Output of a DFT surrogate

ML-r2SCAN with hybrid band edges run on Sc0.8Ge0.2O1.4 in contact with 4H-SiC (remark: a learned potential made the glass; this method failed a lab check) finished: conduction band offset (insulator relative to the semiconductor) = 0.62 eV
ML-r2SCAN with hybrid band edges run on amorphous Tm0.6Si0.4O1.7 on GaN (remark: a learned potential made the glass; this method failed a lab check; 4f levels left out) finished: conduction band offset (insulator relative to the semiconductor) = 2.56 eV
ML-r2SCAN with hybrid band edges run on In0.5Ge0.5O1.5N0.17 in contact with 4H-SiC (remark: a learned potential made the glass; this method failed a lab check) finished: conduction band offset (insulator relative to the semiconductor) = -1.66 eV
ML-r2SCAN with hybrid band edges run on amorphous Al0.5Mo0.5O1.27N0.32 on monolayer WSe2 (remark: a learned potential made the glass; this method failed a lab check) finished: conduction band offset (insulator relative to the semiconductor) = 0.07 eV
ML-r2SCAN with hybrid band edges run on Hf0.6Er0.4O1.8 in contact with Ge (remark: a learned potential made the glass; this method failed a lab check; 4f levels left out) finished: conduction band offset (insulator relative to the semiconductor) = 2.78 eV
ML-r2SCAN with hybrid band edges run on amorphous ErNbO4 on Ge7Sn (remark: a learned potential made the glass; this method failed a lab check; 4f levels left out) finished: conduction band offset (insulator relative to the semiconductor) = 2.11 eV
ML-r2SCAN with hybrid band edges run on amorphous Al0.6Pr0.4O1.5 on monolayer MoS2 (remark: a learned potential made the glass; this method failed a lab check; 4f levels left out) finished: conduction band offset (insulator relative to the semiconductor) = 3.18 eV
ML-r2SCAN with hybrid band edges run on Ge0.5Nb0.5O1.37N0.59 in contact with InAs (remark: a learned potential made the glass; this method failed a lab check) finished: conduction band offset (insulator relative to the semiconductor) = 1.92 eV
ML-r2SCAN with hybrid band edges run on amorphous Mg0.8Ta0.2O1.3 on GaN (remark: a learned potential made the glass; this method failed a lab check) finished: conduction band offset (insulator relative to the semiconductor) = 1.47 eV
ML-r2SCAN with hybrid band edges run on Si0.7Ge0.3O2 in contact with monolayer MoS2 (remark: a learned potential made the glass; this method failed a lab check) finished: conduction band offset (insulator relative to the semiconductor) = 2.32 eV
ML-r2SCAN with hybrid band edges run on Si0.7Sr0.3O1.7 in contact with SiGe (remark: a learned potential made the glass; this method failed a lab check) finished: conduction band offset (insulator relative to the semiconductor) = 2.80 eV
ML-r2SCAN with hybrid band edges run on amorphous Tm0.7Al0.3O0.91N0.39 on 4H-SiC (remark: a learned potential made the glass; this method failed a lab check; 4f levels left out) finished: conduction band offset (insulator relative to the semiconductor) = 0.09 eV
ML-r2SCAN with hybrid band edges run on Ba0.9Lu0.1O1.05 in contact with Ge (remark: a learned potential made the glass; this method failed a lab check) finished: conduction band offset (insulator relative to the semiconductor) = 1.73 eV
ML-r2SCAN with hybrid band edges run on Zr0.6Al0.4O1.8 in contact with InGaSb2 (remark: a learned potential made the glass; this method failed a lab check) finished: conduction band offset (insulator relative to the semiconductor) = 2.73 eV
ML-r2SCAN with hybrid band edges run on AlYO3 in contact with InAs (remark: a learned potential made the glass; this method failed a lab check) finished: conduction band offset (insulator relative to the semiconductor) = 3.47 eV
ML-r2SCAN with hybrid band edges run on Zr0.9Be0.1O1.9 in contact with GaN (remark: a learned potential made the glass; this method failed a lab check) finished: conduction band offset (insulator relative to the semiconductor) = 1.38 eV